Q: What does ML-r²SCAN give for AgH₂AsO₄ (Pna2₁)?
A: The theoretical density is 4.3 g/cm³.

Task: estimate the ML-r²SCAN result for Ba₄NiSn₁₂RuPt (P2/m).
Answer: theoretical density 7.0 g/cm³

Task: estimate the ML-r2SCAN+rVV10 result for La₃GaP₄ (Cmc2₁).
Answer: theoretical density 5.0 g/cm³

Task: estimate the ML-r2SCAN+rVV10 result for RbNaZnS2 (C2/c).
Answer: theoretical density 3.3 g/cm³

Task: estimate the ML-HSE result for Li2CdCeF8 (I-4m2).
Answer: theoretical density 4.6 g/cm³

Q: What does ML-r²SCAN give for SrLaZnSi₃ (Cmmm)?
A: The theoretical density is 4.7 g/cm³.

Q: What does ML-r2SCAN+U give for LiPuF₄ (P4/mmm)?
A: The theoretical density is 6.7 g/cm³.

Task: estimate the ML-r2SCAN+U result for Ra3MnReF12 (P1).
Answer: theoretical density 6.9 g/cm³

Task: estimate the ML-r²SCAN result for CoAg₄SbSe₂S₃ (P1̄).
Answer: theoretical density 5.8 g/cm³

Q: What does ML-r²SCAN give for Cu₂CdTiTe₄ (P4̄2m)?
A: The theoretical density is 5.7 g/cm³.

Q: What does ML-r²SCAN give for Ag₂ZnSiS₄ (P1)?
A: The theoretical density is 4.3 g/cm³.

Task: estimate the ML-r2SCAN+rVV10 result for InPS₂ (R3̄m).
Answer: theoretical density 3.8 g/cm³

Q: What does ML-GGA-PBEsol give for Ta₂Hf₂C₃ (C2/m)?
A: The theoretical density is 14 g/cm³.

Q: What does ML-r²SCAN give for Ca₂Ga₂SiO₆(OH)₂ (I4̄2m)?
A: The theoretical density is 3.5 g/cm³.

Q: What does ML-r²SCAN give for Sc₃Ge (I4/mmm)?
A: The theoretical density is 4.1 g/cm³.

Task: estimate the ML-r²SCAN result for Ba₂Ir₂Ta₃ (C2/m).
Answer: theoretical density 11 g/cm³